ML-HSE06 with spin–orbit coupling gives Zn0.375Cd0.625S/Al0.0625Ga0.9375As0.1875P0.8125 on Ge(110) (remark: this method failed a lab check) a valence-band edge of Zn0.375Cd0.625S above that of Al0.0625Ga0.9375As0.1875P0.8125 of -1.21 eV. ML-HSE06 with spin–orbit coupling gives the interface of AlAs with In0.1875Al0.1875Ga0.625As0.75Sb0.25, pseudomorphic on GaAs(001) (remark: this method failed a lab check) a valence-band edge of AlAs above that of In0.1875Al0.1875Ga0.625As0.75Sb0.25 of -0.96 eV. ML-HSE06 with spin–orbit coupling predicts that Al0.1875Ga0.8125Sb/Cd0.5625Mg0.4375S0.1875Se0.8125 on InP(110) (remark: this method failed a lab check) has a valence-band edge of Al0.1875Ga0.8125Sb above that of Cd0.5625Mg0.4375S0.1875Se0.8125 of 2.13 eV. ML-HSE06 with spin–orbit coupling predicts that the interface of Si1−xGex (x = 0.25) with Si1−xGex (x = 0.59375), pseudomorphic on Si(110) (remark: this method failed a lab check) has a valence-band edge of Si0.75Ge0.25 above that of Si0.40625Ge0.59375 of -0.37 eV. ML-HSE06 with spin–orbit coupling gives the interface of HgxCd1−xSe (x = 0.3125) with CdxMg1−xSe (x = 0.5625), pseudomorphic on CdTe(001) (remark: this method failed a lab check) a valence-band edge of Hg0.3125Cd0.6875Se above that of Cd0.5625Mg0.4375Se of 0.42 eV. ML-HSE06 with spin–orbit coupling gives the interface of Si with Si0.0625Ge0.84375Sn0.09375, pseudomorphic on Si(001) (remark: this method failed a lab check) a valence-band edge of Si above that of Si0.0625Ge0.84375Sn0.09375 of -1.19 eV. ML-HSE06 with spin–orbit coupling predicts that the interface of Zn0.625Mg0.375Se0.75Te0.25 with Zn0.25Cd0.3125Mg0.4375S0.75Se0.25, pseudomorphic on InP(110) (remark: this method failed a lab check) has a valence-band edge of Zn0.625Mg0.375Se0.75Te0.25 above that of Zn0.25Cd0.3125Mg0.4375S0.75Se0.25 of 0.74 eV. ML-HSE06 with spin–orbit coupling gives the interface of In0.25Ga0.75As0.0625Sb0.9375 with Al0.375Ga0.625As0.0625Sb0.9375, pseudomorphic on In0.125Ga0.875Sb(001) (remark: this method failed a lab check) a valence-band edge of In0.25Ga0.75As0.0625Sb0.9375 above that of Al0.375Ga0.625As0.0625Sb0.9375 of 0.17 eV. ML-HSE06 with spin–orbit coupling gives InP/InP0.8125Sb0.1875 on InP(001) (remark: this method failed a lab check) a valence-band edge of InP above that of InP0.8125Sb0.1875 of -0.49 eV. ML-HSE06 with spin–orbit coupling gives the interface of GaAs1−xPx (x = 0.125) with InxAl1−xP (x = 0.1875), pseudomorphic on In0.0625Ga0.9375P(001) (remark: this method failed a lab check) a valence-band edge of GaAs0.875P0.125 above that of In0.1875Al0.8125P of 1.02 eV. ML-HSE06 with spin–orbit coupling predicts that the interface of GaAs1−xSbx (x = 0.5) with ZnS0.125Se0.5Te0.375, pseudomorphic on InP(001) (remark: this method failed a lab check) has a valence-band edge of GaAs0.5Sb0.5 above that of ZnS0.125Se0.5Te0.375 of 0.82 eV. ML-HSE06 with spin–orbit coupling gives the interface of AlxGa1−xAs (x = 0.1875) with AlAs1−xPx (x = 0.875), pseudomorphic on GaP(001) (remark: this method failed a lab check) a valence-band edge of Al0.1875Ga0.8125As above that of AlAs0.125P0.875 of 1.10 eV. ML-HSE06 with spin–orbit coupling gives the interface of GaAs with In0.6875Al0.1875Ga0.125As0.8125Sb0.1875, pseudomorphic on InP(001) (remark: this method failed a lab check) a valence-band edge of GaAs above that of In0.6875Al0.1875Ga0.125As0.8125Sb0.1875 of -0.05 eV. ML-HSE06 with spin–orbit coupling gives the interface of In0.6875Al0.3125As0.6875P0.3125 with Ge1−xSnx (x = 0.0625), pseudomorphic on GaAs(001) (remark: this method failed a lab check) a valence-band edge of In0.6875Al0.3125As0.6875P0.3125 above that of Ge0.9375Sn0.0625 of -0.79 eV. ML-HSE06 with spin–orbit coupling predicts that the interface of In0.8125Ga0.1875As0.625P0.375 with InxAl1−xAs (x = 0.9375), pseudomorphic on InP(001) (remark: this method failed a lab check) has a valence-band edge of In0.8125Ga0.1875As0.625P0.375 above that of In0.9375Al0.0625As of -0.21 eV. ML-HSE06 with spin–orbit coupling gives the interface of Al0.25Ga0.75As0.375P0.625 with Al0.875Ga0.125As0.75P0.25, pseudomorphic on In0.25Ga0.75P(110) (remark: this method failed a lab check) a valence-band edge of Al0.25Ga0.75As0.375P0.625 above that of Al0.875Ga0.125As0.75P0.25 of 0.10 eV.